Compound & Space group & Case & Functional & Result \\
\hline
Pt3Co3OF11 & P1 & at T = 300 K & ML-r²SCAN+U+rVV10 & isotope-pure lattice thermal conductivity (LTC) 3.7 W/mK \\
MgZn2Te3 & I-4m2 & - & ML-r²SCAN+rVV10 & r2SCAN-BTE orientationally averaged lattice thermal conductivity at 300 K in the isotopically pure limit 11.7 W/mK \\
Li5NbO4 (lithium niobium oxide) & P21/m & - & ML-r²SCAN+rVV10 & r2SCAN-BTE orientationally averaged lattice thermal conductivity at 300 K in the isotopically pure limit 6.0 W/mK \\
Cs3VS4 (cesium vanadium sulfide) & P-43m & - & ML-r2SCAN meta-GGA & r2SCAN-BTE orientationally averaged lattice thermal conductivity at 300 K in the isotopically pure limit 0.36 W/mK \\
Na2HgGeTe4 & I-42m & at 300 K & ML-r²SCAN+rVV10 & isotope-pure lattice thermal conductivity (LTC) 0.43 W/mK \\
NaAgAl2Te4 (sodium silver aluminum telluride) & I-42m & temperature: 300 & ML-r²SCAN+rVV10 & r2SCAN-BTE orientationally averaged lattice thermal conductivity at 300 K in the isotopically pure limit 1.23 W/mK \\
Ba6YCu3O11 (barium yttrium copper oxide) & P1 & - & ML-r2SCAN meta-GGA & r2SCAN-BTE orientationally averaged lattice thermal conductivity at 300 K in the isotopically pure limit 3.14 W/mK \\
CuSO4 (copper sulfate) & P42/m & at T = 300 K & ML-r2SCAN meta-GGA & isotope-pure lattice thermal conductivity (LTC) 4.2 W/mK \\
Al4In3AgTl2S12 & P21 & temperature: 300 & ML-r2SCAN meta-GGA & r2SCAN-BTE orientationally averaged lattice thermal conductivity at 300 K in the isotopically pure limit 0.40 W/mK \\
CaNiSe2 (calcium nickel selenide) & Cmcm & at T = 300 K & ML-r²SCAN+rVV10 & isotope-pure lattice thermal conductivity (LTC) 2.57 W/mK \\
Cs2LiAsO4 & Cmc21 & - & ML-r2SCAN meta-GGA & r2SCAN-BTE orientationally averaged lattice thermal conductivity at 300 K in the isotopically pure limit 0.95 W/mK \\
V2Bi4NaKO12 & P1 & at T = 300 K & ML-r2SCAN meta-GGA & isotope-pure lattice thermal conductivity (LTC) 0.89 W/mK \\
Rb2BaSnTe4 (rubidium barium tin telluride) & P-421c & temperature: 300 & ML-r²SCAN+rVV10 & r2SCAN-BTE orientationally averaged lattice thermal conductivity at 300 K in the isotopically pure limit 0.48 W/mK \\
CdSeO4 (cadmium selenate) & Pmn21 & at T = 300 K & ML-r2SCAN meta-GGA & isotope-pure lattice thermal conductivity (LTC) 1.44 W/mK \\
BaPuV2O8 & C2/m & temperature: 300 & ML-r2SCAN meta-GGA & r2SCAN-BTE orientationally averaged lattice thermal conductivity at 300 K in the isotopically pure limit 1.60 W/mK \\
Gd2C3O9 & I213 & at T = 300 K & ML-r2SCAN meta-GGA & isotope-pure lattice thermal conductivity (LTC) 0.95 W/mK \\